{"formula": "orthorhombic Cu2GeTe3(010) on orthorhombic ZnCl2(010)", "xc": "ML-r2SCAN+rVV10 with HSE06 band edges", "remark": "this method failed a lab check", "electron barrier [eV]": 2.2}
{"formula": "Fm-3m Pt(111) on R-3c InF3(01-12)", "xc": "ML-r2SCAN+rVV10 with HSE06 band edges", "remark": "this method failed a lab check", "electron barrier [eV]": 1.8}
{"formula": "cubic LaRu2(110) on cubic antiperovskite Sr3BiN(110)", "xc": "ML-r2SCAN+rVV10 with HSE06 band edges", "remark": "this method failed a lab check", "electron barrier [eV]": 0.2}
{"formula": "cubic RuAl(100) on tetragonal Rb2CaH4(001)", "xc": "ML-r2SCAN+rVV10 with HSE06 band edges", "remark": "this method failed a lab check", "electron barrier [eV]": 0.6}
{"formula": "cubic Ir(100) on h-YInO3(10-10)", "xc": "ML-r2SCAN+rVV10 with HSE06 band edges", "remark": "this method failed a lab check", "electron barrier [eV]": 0.9}
{"formula": "body-centered cubic K(100) on monoclinic In2Ge2O7(110)", "xc": "ML-r2SCAN+rVV10 with HSE06 band edges", "remark": "this method failed a lab check", "electron barrier [eV]": -0.2}
{"formula": "hexagonal Ru(0001) on trigonal SrMg2N2(0001)", "xc": "ML-r2SCAN+rVV10 with HSE06 band edges", "remark": "this method failed a lab check", "electron barrier [eV]": 1.9}
{"formula": "hexagonal Zn(0001) on hexagonal Na3As(10-10)", "xc": "ML-r2SCAN+rVV10 with HSE06 band edges", "remark": "this method failed a lab check", "electron barrier [eV]": -0.1}
{"formula": "hexagonal LaZn5(0001) on orthorhombic FeP2(010)", "xc": "ML-r2SCAN+rVV10 with HSE06 band edges", "remark": "this method failed a lab check", "electron barrier [eV]": 0.3}
{"formula": "B1 HoAs(100) on orthorhombic CaB2O4(001)", "xc": "ML-r2SCAN+rVV10 with HSE06 band edges", "remark": "this method failed a lab check; 4f levels left out", "electron barrier [eV]": 2.8}
{"formula": "C49 ZrSi2(010) on orthorhombic ZrGeTe4(010)", "xc": "ML-r2SCAN+rVV10 with HSE06 band edges", "remark": "this method failed a lab check", "electron barrier [eV]": 0.3}
{"formula": "cubic TiN(100) on cubic HfPdSn(110)", "xc": "ML-r2SCAN+rVV10 with HSE06 band edges", "remark": "this method failed a lab check", "electron barrier [eV]": 0.3}
{"formula": "face-centered cubic Au(100) on sulvanite-type Cu3VSe4(100)", "xc": "ML-r2SCAN+rVV10 with HSE06 band edges", "remark": "this method failed a lab check", "electron barrier [eV]": 0.8}
{"formula": "cubic LaRh2(110) on hexagonal BeO(0001)B, lattice match 2", "xc": "ML-r2SCAN+rVV10 with HSE06 band edges", "remark": "this method failed a lab check", "electron barrier [eV]": 4.7}
{"formula": "ε-Cu15Si4(100) on rhombohedral CaSnF6(01-12)", "xc": "ML-r2SCAN+rVV10 with HSE06 band edges", "remark": "this method failed a lab check", "electron barrier [eV]": 1.2}
{"formula": "tetragonal TaO2(100) on rhombohedral BiAlO3(11-20)", "xc": "ML-r2SCAN+rVV10 with HSE06 band edges", "remark": "this method failed a lab check", "electron barrier [eV]": 0.4}
{"formula": "B1 LaBi(100) on cubic CuI(110)", "xc": "ML-r2SCAN+rVV10 with HSE06 band edges", "remark": "this method failed a lab check", "electron barrier [eV]": 1.3}
{"formula": "tetragonal Cr5B3(001) on rhombohedral RbNdSe2(0001)", "xc": "ML-r2SCAN+rVV10 with HSE06 band edges", "remark": "this method failed a lab check; 4f levels left out", "electron barrier [eV]": 2.4}
{"formula": "cubic Laves phase MgCu2(110) on cubic BAs(110)", "xc": "ML-r2SCAN+rVV10 with HSE06 band edges", "remark": "this method failed a lab check", "electron barrier [eV]": 1.4}
{"formula": "I41/amd YSi2(001) on C2/c VS4(11-1)", "xc": "ML-r2SCAN+rVV10 with HSE06 band edges", "remark": "this method failed a lab check", "electron barrier [eV]": 0.9}
{"formula": "Pmn21 WTe2(001) on Fm-3m K2Te(110)", "xc": "ML-r2SCAN+rVV10 with HSE06 band edges", "remark": "this method failed a lab check", "electron barrier [eV]": 2.1}
{"formula": "orthorhombic ScGe(001) on tetragonal La2O2Te(101)", "xc": "ML-r2SCAN+rVV10 with HSE06 band edges", "remark": "this method failed a lab check", "electron barrier [eV]": 1.2}
{"formula": "Pm-3n Mo3Si(110) on R3c LiTaO3(11-20)", "xc": "ML-r2SCAN+rVV10 with HSE06 band edges", "remark": "this method failed a lab check", "electron barrier [eV]": 1.0}
{"formula": "hexagonal YSi2(11-20) on orthorhombic SrHfO3(010)", "xc": "ML-r2SCAN+rVV10 with HSE06 band edges", "remark": "this method failed a lab check", "electron barrier [eV]": 1.8}